Compound, Theory, Interfacial energy per unit area (γ_int) [J m⁻²]
TaPt3/ZnSe(110), ML-r²SCAN, 1.45
"RhBi/Si(001), with Ca segregated at the interface", ML-r²SCAN, -0.66
TiNi/BeTe(110), ML-r²SCAN, 0.48
Ag3Sn on O-terminated diamond(110), ML-r²SCAN, 1.94
Ta/CdSe(0001), ML-r²SCAN, 0.14
TaNi2 on SiGe(001), ML-r²SCAN, 0.41
NbRh/6H-SiC(000-1), ML-r²SCAN, 0.87
Pd2B/CdTe(001), ML-r²SCAN, 0.59
Rh3Te2/CdS(000-1), ML-r²SCAN, 0.52
LaZn/AlAs(110), ML-r²SCAN, -1.16
Li/β-Ga2O3(001), ML-r²SCAN, -5.75
WGe2/Si(110), ML-r²SCAN, 0.94
Yb/ZnS(110), ML-r²SCAN, -4.55
ErAs/GaN(000-1), ML-r²SCAN, 1.49
Y5Si3 on CdS(0001), ML-r²SCAN, -2.19
ScIn3/AlN(000-1), ML-r²SCAN, 1.43
Co/3C-SiC(110), ML-r²SCAN, 2.78
AuCu/AlSb(110), ML-r²SCAN, 0.43
Nb3Os/ZnO(000-1), ML-r²SCAN, -1.30
Ta2Co/GaN(10-10), ML-r²SCAN, 1.17
LaPd3 on AlGaSb2(001), ML-r²SCAN, -0.17
NiAs on GaSb(110), ML-r²SCAN, 0.68
MoB/AlN(000-1), ML-r²SCAN, 2.97
Pt2Si on GaN(000-1), ML-r²SCAN, 1.43
MgPd/AlGaN2(000-1), ML-r²SCAN, 1.77
Ti5Te4/AlN(000-1), ML-r²SCAN, 1.71
ScCu/GaSb(110), ML-r²SCAN, -0.61
Ti3Pt5/CdSe(10-10), ML-r²SCAN, 0.86
Eu on H-terminated diamond(001), ML-r²SCAN, 0.60
HfGe/AlGaN2(0001), ML-r²SCAN, 0.70
OsO2 on CdS(0001), ML-r²SCAN, 0.11
PdSb2/β-Ga2O3(010), ML-r²SCAN, 1.74